Estimates for ideal, clean interfaces

With ML-r2SCAN+rVV10, we obtain for tetragonal Cu₂CdSiTe₄(103) on rhombohedral NaRhO₂(0001) a work of separation (WoS) of 0.76 J/m2.
With ML-r2SCAN+rVV10, we obtain for hexagonal GaN(101̄0) on cubic BeS(110) a work of separation (WoS) of 0.93 J/m2.